Formula	Symmetry	System	Theory	Isotopically pure lattice thermal conductivity [W/(m K)]
BiSCl	P63mc	at a temperature of 300 K	ML-r2SCAN+rVV10	2.96
C6H6AgClO4	Pmmn	at a temperature of 300 K	ML-r2SCAN	1.03